Output of a DFT surrogate for possibly hypothetical materials (not simulated directly):

[ML-r²SCAN] amorphous Co69Fe23B8 (remark: a learned potential made the glass): per-atom formation energy = 0.07 eV/atom
[ML-r2SCAN+rVV10] amorphous GeO2–TiO2–Nb2O5 (75.3 mol% GeO2, 21.6 mol% TiO2, 3.1 mol% Nb2O5) (remark: a learned potential made the glass): per-atom formation energy = -2.10 eV/atom
[ML-r2SCAN+rVV10] amorphous Fe77Ti23 oxynitride with 50% N (remark: a learned potential made the glass): per-atom formation energy = -1.27 eV/atom
[ML-r2SCAN+rVV10] amorphous Al2O3–SiO2–ZrO2 (47.1 mol% Al2O3, 30.9 mol% SiO2, 22.1 mol% ZrO2) (remark: a learned potential made the glass): per-atom formation energy = -3.21 eV/atom
[ML-r2SCAN+rVV10] amorphous Ta62Ge10Sb28 (at.%) (remark: a learned potential made the glass): per-atom formation energy = 0.02 eV/atom
[ML-r2SCAN+rVV10] amorphous HfO2–BaO–ZrO2 (59 mol% HfO2, 34 mol% BaO, 7 mol% ZrO2) (remark: a learned potential made the glass): per-atom formation energy = -3.60 eV/atom
[ML-r²SCAN] amorphous Co68Ti21B11 (at.%) (remark: a learned potential made the glass): per-atom formation energy = -0.09 eV/atom
[ML-r2SCAN+rVV10] amorphous TiO2–Li2O (78.8 mol% TiO2, 21.2 mol% Li2O) (remark: a learned potential made the glass): per-atom formation energy = -3.11 eV/atom
[ML-r2SCAN+rVV10] amorphous H25N20Si55 (2.346 g/cc) (remark: a learned potential made the glass): per-atom formation energy = -0.22 eV/atom
[ML-r2SCAN+rVV10] amorphous La2O3–Ta2O5–BaO (72.1 mol% La2O3, 20.2 mol% Ta2O5, 7.7 mol% BaO) (remark: a learned potential made the glass): per-atom formation energy = -3.60 eV/atom
[ML-r2SCAN+rVV10] amorphous Ta50Ti33Nb17 oxide (remark: a learned potential made the glass): per-atom formation energy = -3.07 eV/atom
[ML-r2SCAN+rVV10] amorphous Ge12S88 (at.%) (remark: a learned potential made the glass): per-atom formation energy = -0.04 eV/atom
[ML-r²SCAN] amorphous Fe57Ni7B36 (at.%) (remark: a learned potential made the glass): per-atom formation energy = -0.04 eV/atom
[ML-r2SCAN+rVV10] amorphous Sn43Sb18Te39 (at.%) (remark: a learned potential made the glass): per-atom formation energy = -0.03 eV/atom
[ML-r2SCAN+rVV10] amorphous GeO2–TiO2–TeO2–Nb2O5 (56.4 mol% GeO2, 20.5 mol% TiO2, 20.5 mol% TeO2, 2.6 mol% Nb2O5) (remark: a learned potential made the glass): per-atom formation energy = -1.96 eV/atom
[ML-r2SCAN+rVV10] amorphous HfO2-TeO2 (molar ratio 80:20) (remark: a learned potential made the glass): per-atom formation energy = -3.19 eV/atom
[ML-r2SCAN+rVV10] amorphous Si74B21Mg5 oxynitride with 38% N (remark: a learned potential made the glass): per-atom formation energy = -2.08 eV/atom
[ML-r2SCAN+rVV10] amorphous Cu47In30Ge23 oxide (remark: a learned potential made the glass): per-atom formation energy = -1.57 eV/atom
[ML-r²SCAN] amorphous Fe56B25Ni15Ge4 (remark: a learned potential made the glass): per-atom formation energy = -0.02 eV/atom
[ML-r2SCAN+rVV10] amorphous Hf69Si15La13Ta3 oxide (remark: a learned potential made the glass): per-atom formation energy = -3.61 eV/atom
[ML-r2SCAN+rVV10] amorphous W17As4Sb19Se60 (at.%) (remark: a learned potential made the glass): per-atom formation energy = -0.33 eV/atom
[ML-r²SCAN] amorphous Ni72Zr18Y6Te4 (at.%) (remark: a learned potential made the glass): per-atom formation energy = -0.29 eV/atom
[ML-r2SCAN+rVV10] amorphous B40Si60 (2.219 g/cc) (remark: a learned potential made the glass): per-atom formation energy = 0.33 eV/atom
[ML-r2SCAN+rVV10] amorphous In2O3–SiO2–La2O3 (36 mol% In2O3, 56.1 mol% SiO2, 7.9 mol% La2O3) (remark: a learned potential made the glass): per-atom formation energy = -2.52 eV/atom